Crystal & Symmetry & Functional & Remark & Result \\
\hline
orthorhombic LaInCr$_{4}$Se$_{8}$ & Immm & ML-r²SCAN & without LO-TO splitting & highest zone-center phonon frequency 269 cm⁻¹ \\
Mg4Ti4In7 & P-42m & ML-r²SCAN & - & bulk modulus 69 GPa \\